Estimates, from a fitted model

Each compound, then its ML-estimated static dielectric constant ε_s
chromium cobalt oxide (Cr2CoO7): 7.6
calcium neodymium indium oxide (Ca4NdIn3O10): 17
holmium dysprosium scandium oxide (Ho0.5Dy0.5ScO3): 23
copper cobalt oxide (Cu1.1Co1.9O4): 12
holmium tantalum platinum oxide (HoTaPtO6): 18
I4/m Sr2EuSbO6: 18
Li3BiP2O8: 15
Fm-3m Ba2InNbNd0.0036La0.0324O6.054: 30